Estimates, from a fitted model

Table. ML-estimated elastic stiffness constant C11 [GPa].
Sc₂P₇ | 159
Ta0.1V0.9Co3 | 297
LaSnCu₂ (P6₃/mmc, No. 194) | 129
Ni₀.₉₉Bi₀.₀₁O | 319
Ba₀.₈₅Sr₀.₁₅ | 14.7
TmB₂Rh₂N | 327
S₀.₀₆Te₀.₉₄ | 32.5
HfP | 330